Estimates, from a fitted model

Columns: ML-estimated enthalpy of formation [eV/atom]; ML-estimated thermal conductivity [W/(m K)]; ML-estimated Debye temperature [kelvins]
Si4Ge3 = -0.04 63 482
TiCu2O4 [#70] = -1.86 3.66 439
TiGe [#221] = -0.64 11.9 437
potassium tetraiodopalladate [#123] = -1.09 0.89 119
BeTeO4 = -1.75 18.1 514
Li2O5 = -0.80 2.40 467
Sn7Co3 = -0.11 15.2 309
sulfur tetrabromide = -0.13 0.98 116
Be2Zn9Sb9 = -0.11 2.89 261
lutetium hafnate = -3.80 1.78 444
ordered Rb1.5Li0.5MoO4 = -2.23 1.38 233
K6As4Te9 = -0.62 0.81 146
Fe4O = -0.40 14.0 308
Na8TaH6Cl3O8 = -1.83 1.50 325
Cd(ClO3)2 = -0.38 1.65 230
Al4Gd = -0.36 21.0 378